Neural-network predictions for materials that may not exist (not first-principles results).

Crystal, Theory, Grain boundary segregation free energy [eV]
F in Pd at 550 K, ML-r2SCAN, -0.72
P dissolved in Pt at 900 K, ML-r2SCAN, -1.38
F in Ir at 550 K, ML-r2SCAN, -1.56
C dissolved in Rh at 900 K, ML-r2SCAN, -0.72
La dissolved in Pt at 700 K, ML-r2SCAN, -1.38
F in Ta at 900 K, ML-r2SCAN, -1.36
Tc dissolved in Mo at 500 K, ML-r2SCAN, -0.40
La dissolved in W at 850 K, ML-r2SCAN, -2.69